All values below are estimates from a machine-learned model of what the named method would give, not calculations or measurements. Some random noise has been added.

Applied to the nearest-neighbour pair of Sb substituting for Te and one vanadium atom in an interstitial position in CdTe (F-43m), ML-HSE06 gives the association energy (energy released on pairing, with all species neutral) as 2.1 eV.
Within ML-HSE06, the binding energy (cost of moving the two defects far apart, all species neutral) for the first-neighbour pair formed by N at a site normally held by Se and Cl at a site normally held by Se in zinc-blende ZnSe comes to about 2.2 eV.
Checked the ML-HSE06 pair binding energy (neutral charge states, negative if unbound) for the nearest-neighbour pair of the Zn-on-Ga substitution and the C interstitial in In0.5Ga0.5As, with In and Ga in alternate (001) planes (the real alloy is mostly random) and got 1.31 eV.
For reference, the ML-HSE06 binding energy (energy released when two neutral defects form a neutral pair) for the Br-on-O substitution and S at an interstitial site side by side in HfZrO4 is 2.58 eV.
For reference, the ML-HSE06 binding energy (energy released when two neutral defects form a neutral pair) for a single Ru interstitial directly beside an interstitial Al atom in BAs (F-43m) is 1.24 eV.
The ML-HSE06 prediction for the binding energy (energy released when two neutral defects form a neutral pair) of one Be atom in place of a host Zr atom as a nearest neighbour of the Mn_i defect in HfZrO4 (Pc) is 6.3 eV.
Next is an adsorbed Ru atom as a nearest neighbour of the Cu adatom in monolayer WS2, where ML-HSE06 puts the neutral complex binding energy at 1.7 eV.
